Machine-learning estimates, not calculations

ML-estimated HSE06 predicts that the Fᵢ-Zn_Al complex in α-Al₂O₃ (R3̄c) has a pair binding energy (neutral pair from neutral constituents, positive if bound) of 0.74 eV.
estimated HSE06 predicts that the V_C-Ge_Si complex in beta-SiC has a pair binding energy ((Ge_Si–V_C)× from Ge_Si× + V_C×, positive if bound) of 0.45 eV.
ML-predicted HSE06 predicts that Ti on Ga's site next to Zr on Ga's site in zinc-blende GaAs (F-43m) has a pair binding energy ((Ti_Ga–Zr_Ga)• from Ti_Ga× + Zr_Ga•, positive if bound) of 0.06 eV.
estimated HSE06 gives the P_Mg-Li_Mg complex in periclase (MgO) a pair binding energy ((Li_Mg–P_Mg)× from Li_Mg′ + P_Mg•, positive if bound) of 0.71 eV.
estimated HSE06 predicts that the W_B-Al_B complex in c-BN has a pair binding energy ((Al_B–W_B)•• from Al_B× + W_B••, positive if bound) of 0.04 eV.
ML-predicted HSE06 predicts that Ca on Ga's site next to Li on Zn's site in InGaZnO4 (P2/m) (an ordered alloy) has a pair binding energy (Fermi energy at the valence band edge, positive if bound) of 0.53 eV.
estimated HSE06 predicts that the P_Si-La_Si complex in β-Si₃N₄ has a pair binding energy ((La_Si–P_Si)′′′′ from La_Si′ + P_Si′′′, positive if bound) of -0.71 eV.
estimated HSE06 gives the Si_O-F_O complex in HfO₂ (Pca2₁) a pair binding energy ((F_O–Si_O)••• from F_O• + Si_O••, positive if bound) of 0 eV.